Surrogate-model predictions

ML-r2SCAN+rVV10 gives Rh(111) on top of RuB₂(210) (ruthenium diboride type) (remark: this method has passed no lab check, and failed one on pairs that react) a work of separation of 4.3 J/m². ML-r2SCAN+rVV10 gives LaP(100) on top of BaAgP(101̄0) a work of separation of 1 J/m². ML-r2SCAN+rVV10 predicts that TaO₂(110) on top of GdNbO₄(010) (remark: this method failed a lab check: work of separation) has a work of separation of 1.6 J/m². ML-r2SCAN+rVV10 gives WN(101̄2) on top of ZrIr₃(100) a work of separation of 6.3 J/m².